Cd6GeO8 (space group Fm-3m, No. 225) by ML-r²SCAN → mean lattice thermal conductivity with one isotope of each element at 300 K by the Boltzmann equation in r2SCAN 4.7 W/(m K)
BaF2(111) on top of InP(110), coincidence cell 2 by ML-r²SCAN+rVV10 with HSE06 band edges → valence offset (film less substrate) -4.97 eV
Ni3PtGe4 (nickel platinum germanide) (space group P2_1/m, No. 11), (1 0 -1) surface plane by ML-RPBE → adsorption energy of OH by RPBE -0.10 eV
CaAg2In (space group Fm-3m) by ML-r²SCAN → predicted band gap 0.00 eV
Pb3O4(100) on top of SiSe2(010) by ML-r²SCAN+rVV10 with HSE06 band edges → valence offset (film less substrate) 0.00 eV
PtAl2 (space group Fm-3m) by ML-r²SCAN → phonon-limited resistivity at 300 K 6.7 μΩ cm
InCo3N4 (indium cobalt nitride) (space group Cm, No. 8) by ML-r²SCAN → mean linear thermal expansion at 300 K 4.8 ppm/K
intermetallic YRh2Cu3 (space group Pm, No. 6) by ML-PBEsol → shear modulus 52 GPa
Mg2O4STe (space group I-42d, No. 122) by ML-r²SCAN → bulk modulus 55 GPa
B2ClO13PrRu3 (space group P1, No. 1) by ML-HSE06 (remark: 4f levels left out) → predicted band gap 1.54 eV
ZrNbN2 (zirconium niobium nitride) (space group P4/nmm, No. 129) by ML-r²SCAN → bulk modulus 282 GPa
Al3ReIr (space group R-3m), (01-12) surface by ML-r²SCAN → work function 4.32 eV
PbScSe2 (lead scandium selenide) (space group Fd-3m, No. 227) by ML-r²SCAN → energy of formation -1.23 eV/atom
SrSnO3/Ba0.5Sr0.5ZrO3 heterojunction, strained to Ba0.5Sr0.5ZrO3 (001) by an ML model of a dielectric-dependent hybrid + SOC (remark: this method failed a lab check) → hole barrier from the first layer into the second -0.10 eV
SrTiO3 (space group R3m), (21-31) surface by ML-r²SCAN → ionization energy 5.95 eV
BaO10 (space group P4/mmm, No. 123) by ML-r²SCAN+rVV10 → hole mass 2.96 m_e
Ge(110) with a MoSi2 overlayer by ML-r²SCAN → interface energy 1.76 J/m²
monolayer ZrS2 on Co(10-10) by ML-r²SCAN+rVV10 → unrelaxed work of separation 1.79 J/m²
Li3NpS4 (lithium neptunium sulfide) (space group P2/c, No. 13) by ML-r²SCAN → hole mass 3.3 m_e
Ca12NO19Sc5Zn (space group P2_1/c, No. 14) by ML-r²SCAN → bulk modulus 134 GPa
ZrC on Ga2AsSb(001) by ML-r²SCAN → interface energy 0.46 J/m²
P63/mmc Ho(0001) on Pnma CuSbS2(001) by ML-r²SCAN+rVV10 with HSE06 band edges (remark: this method failed a lab check; 4f levels left out) → electron barrier 0.61 eV
La3Ga2Si2 (lanthanum gallium silicide) (space group C2/m, No. 12), neutral Si monovacancy (V_Si), Si-rich by ML-r²SCAN → defect formation energy 2.01 eV
non-crystalline HfO2–B2O3 (85.1 mol% HfO2, 14.9 mol% B2O3) by ML-r²SCAN+rVV10 (remark: a learned potential made the glass) → formation energy -3.46 eV/atom